Q: What does ML-r²SCAN+rVV10 give for Ag1 Te1 (space group I41/amd, #141)?
A: The E_form is 0.01 eV/atom.